ML estimates for real and hypothetical materials.

ML-r2SCAN with HSE06 band edges gives CoZn13 on AlN(000-1) (remark: this method failed a lab check) a φBn of 3.2 eV.
ML-r2SCAN with HSE06 band edges gives the ZnO(000-1)/La3In interface (remark: this method failed a lab check) a φBn of -0.2 eV.
ML-r2SCAN with HSE06 band edges predicts that the Si(100)/Rh3Se8 interface (remark: this method failed a lab check) has a φBn of 0.3 eV.
ML-r2SCAN with HSE06 band edges gives the AlGaN2(0001)/ZrAs interface (remark: this method failed a lab check) a φBn of 1.5 eV.
ML-r2SCAN with HSE06 band edges predicts that the GaN(0001)/CrSi interface (remark: this method failed a lab check) has a φBn of 1.0 eV.
ML-r2SCAN with HSE06 band edges gives the 4H-SiC(000-1)/CaAl2 interface (remark: this method failed a lab check) a φBn of 1.9 eV.
ML-r2SCAN with HSE06 band edges gives VRh3 on InGaP2(110) (remark: this method failed a lab check) a φBn of 0.9 eV.
ML-r2SCAN with HSE06 band edges gives YB12 on 4H-SiC(000-1) (remark: this method failed a lab check) a φBn of 2.0 eV.